Learned estimates of DFT results for known or invented materials (not calculations)

| Formula | Theory | Remark | E_c − E_F at the interface [eV] |
|---|---|---|---|
| monolayer MoTe2 in contact with Bi(01-12) | ML-r2SCAN+rVV10 with HSE06 band edges | this method failed a lab check | 0.51 |